Machine-learning estimates for possibly hypothetical materials.

Task: estimate the ML-HSE result for EuMgN [Cmcm].
Answer: predicted VBM–CBM gap 0.0 eV

Task: estimate the ML-HSEsol result for Ag₄SnTeS₃ [Aea2].
Answer: predicted VBM–CBM gap 0.9 eV

Q: What does ML-HSE give for barium titanium sulfide (BaTiS₃) [P6₃/mmc]?
A: The predicted VBM–CBM gap is 0.0 eV.

Q: What does ML-HSE give for SrZnGeO₄ [Ama2]?
A: The predicted VBM–CBM gap is 4.7 eV.

Task: estimate the ML-HSE result for Ce₂GdN₃ [Immm].
Answer: predicted VBM–CBM gap 0.0 eV

Q: What does ML-HSE give for YCoWO₆ [P321]?
A: The predicted VBM–CBM gap is 3.7 eV.

Task: estimate the ML-HSE result for Al5As3Te3 [Pmc21].
Answer: predicted VBM–CBM gap 1.5 eV

Task: estimate the ML-HSE06+D3 result for Hf₄ON [P2₁/c].
Answer: predicted VBM–CBM gap 0.0 eV

Q: What does ML-HSEsol give for Tl₁₄In₃GaS₁₃ [P2₁/m]?
A: The predicted VBM–CBM gap is 1.3 eV.

Task: estimate the ML-DD-r²SCANH with spin-orbit coupling result for spinel CdLa₂Se₄.
Answer: predicted VBM–CBM gap 1.8 eV

Task: estimate the ML-HSE result for Ba₃BiSn₂O₉ [P3̄m1].
Answer: predicted VBM–CBM gap 0.0 eV

Task: estimate the ML-HSE result for Rb₄SeO₅ [P1̄].
Answer: predicted VBM–CBM gap 3.4 eV

Q: What does ML-HSE give for BiSF [P4/nmm]?
A: The predicted VBM–CBM gap is 2.1 eV.

Task: estimate the ML-HSE result for cadmium hydroxyfluoride (Cd(OH)F) [P3̄m1].
Answer: predicted VBM–CBM gap 3.7 eV

Task: estimate the ML-DD-r²SCANH with spin-orbit coupling result for TaNbCo2Ge2 [P42/mmc].
Answer: predicted VBM–CBM gap 1.0 eV

Q: What does ML-HSE06+D3 give for NaPbI3 [Cmc21]?
A: The predicted VBM–CBM gap is 3.2 eV.

Task: estimate the ML-HSE result for Pb₄Y₃BiO₁₄ [R3̄m].
Answer: predicted VBM–CBM gap 2.3 eV

Task: estimate the ML-HSE result for Mg₄NiO₅ [P2/m].
Answer: predicted VBM–CBM gap 5.3 eV

Task: estimate the ML-HSE result for Cs3Sr2Ca2Cu5Tc2O16 [R3m].
Answer: predicted VBM–CBM gap 1.1 eV

Q: What does ML-HSE give for CsKLi₂O₂ [Pcca]?
A: The predicted VBM–CBM gap is 4.0 eV.

Q: What does ML-HSE give for Ag₂PbBeS₄ [I4̄]?
A: The predicted VBM–CBM gap is 1.1 eV.

Task: estimate the ML-GW (G0W0@r²SCAN) result for LiAu₂GeSeS₃ [Cm].
Answer: predicted VBM–CBM gap 0.5 eV

Q: What does ML-HSE give for BaNb₂O₄ [Cmm2]?
A: The predicted VBM–CBM gap is 1.4 eV.

Q: What does ML-HSE give for LaV₂SbO₈ [I4̄m2]?
A: The predicted VBM–CBM gap is 3.4 eV.

Q: What does ML-HSE give for MoS3 [Cm]?
A: The predicted VBM–CBM gap is 1.7 eV.

Task: estimate the ML-HSE result for Na2MgO2 [Ibam].
Answer: predicted VBM–CBM gap 4.0 eV

Task: estimate the ML-HSE result for CsBaP₃ [C2/m].
Answer: predicted VBM–CBM gap 1.4 eV

Q: What does ML-HSE give for K₂LiCoCl₆ [P3̄m1]?
A: The predicted VBM–CBM gap is 3.3 eV.

Q: What does ML-HSE06+D3 give for Sr₃Se₄ [R3̄m]?
A: The predicted VBM–CBM gap is 1.9 eV.

Q: What does ML-HSE give for BiAuS2 [Cm]?
A: The predicted VBM–CBM gap is 1.1 eV.

Task: estimate the ML-HSE result for Ba4MoSn11O16 [P1].
Answer: predicted VBM–CBM gap 1.5 eV

Q: What does ML-HSE give for ScIrRhGe [F-43m]?
A: The predicted VBM–CBM gap is 0.0 eV.